ML estimates for possibly hypothetical materials:

[ML-r2SCAN+rVV10] Al16O3 (space group P3m1), (10-11) surface: surface energy = 0.95 J/m2
[ML-r²SCAN] Pd3Pt2 (space group P-1), neutral Pd vacancy, Pd-rich: formation energy = 0.94 eV